Learned estimates of DFT results for known or invented materials (not calculations).

monoclinic Ga4SnSe7 (gallium tin selenide) (Pc, no. 7) was studied in ML-r2SCAN+rVV10, where its hole effective mass equals 1.9 m₀.
tetragonal CaAu2O4 (calcium gold oxide) (I4_1/a, no. 88) was studied in ML-r2SCANh, where its high-frequency dielectric constant equals 5.6.
Within ML-r2SCAN+rVV10 with HSE06 band edges, palmierite-type Sr3V2O8(0001) contacted by orthorhombic TiSi(210) (remark: this method failed a lab check) is found to have a Schottky barrier Φ_n of 0.8 eV.
Within ML-r2SCAN+rVV10 with HSE06 band edges, the rhombohedral TlBiTe2(0001)/rhombohedral Bi2Te2S(0001) heterojunction is found to have a VBM of TlBiTe2 relative to Bi2Te2S of 0.9 eV.
P63/mmc Hf(0001) on Fd-3m La2Zr2O7(110) was studied in ML-r2SCAN+rVV10 (remark: this method failed a lab check), where its work of separation W_sep equals 1.4 J/m^2.
Within ML-r2SCAN meta-GGA, the (331) surface of cubic W-Cr compound W3Cr (Fm-3m, no. 225) is found to have a r²SCAN ΔE_ads(F) of -1.8 eV.
Within ML-r2SCAN meta-GGA, orthorhombic C18H20 (Imm2, no. 44) is found to have a clamped-ion permittivity ε_∞ computed with the r2SCAN functional of 2.8.
MgGeTe4 (R3m) was studied in ML-r2SCAN+rVV10, where its bare plasma frequency ω_pl equals 3.3 eV.